Approximate values: calculated results with some random noise added.

Estimated segregation energy normalized by the number of defects for a Σ27(115) grain boundary in Co with Si for its tight atom (approximate LDA (VASP, mesh ang: 32)): 0.24 eV.
As for the H-doped W Σ13(134) GB (interstitial site 2), the segregation energy normalized by the number of defects with approximate r2SCAN (Ansatz, on a learned potential's structure, mesh ang: 45) comes out at -1.2 eV.
Property: segregation energy normalized by the number of defects; system: Mo Σ3(110) twist GB + S_Mo (large-volume site); approximate r2SCAN (Ansatz, on a learned potential's structure, mesh ang: 32) value: about -0.91 eV.
The approximate r2SCAN (VASP, on a learned potential's structure, mesh ang: 32) value of the segregation energy normalized by the number of defects for a Σ7(123) grain boundary in Mo with C in hole 3 is about -1.15 eV.
Within approximate r2SCAN (Ansatz, relaxing), the segregation energy normalized by the number of defects for the W Σ13(510) grain boundary with S at interstitial site 1 in a 2-fold supercell comes to about -3.57 eV.
The predicted segregation energy normalized by the number of defects for the Ru (10-13) GB decorated with O on the dilated substitutional site, using approximate r2SCAN (Ansatz, relaxing), is about -0.34 eV.
Note on the S-doped Mo Σ3(112) GB (substitution at the open site, 2-fold cell): segregation energy normalized by the number of defects with approximate r2SCAN is -1.11 eV.
The approximate r2SCAN result for the segregation energy normalized by the number of defects of the Σ5(310) grain boundary of Ir doped interstitially with C at site 1 is about -1.59 eV.
